Estimates, from a fitted model

ML-estimated bandgap [electronvolts]:
Cd0.0503Zn0.9566Te0.945Sb0.049 is 2.0
Ca2AlO3Cl is 6.1
KAg9S5 is 1.0
CeZn6As3P2 is 0.54
Na4O30Sb11 is 3.6
BaLaAgS3 is 2.7
NaLiB2Se4 is 2.9
AlGaLa2P4 is 1.2
Ag2BaSiSe4 is 1.8
Bi2SP2O11 is 4.1
Lu2CdPb2S6 is 1.9
Pt4SeO3 is 0.75
Ag6AsClSe5 is 1.1
Sc(AlH4)3 is 4.5
K2CdTe2 (space group Ibam) is 2.7
Sc0.19Ga0.81N is 3.5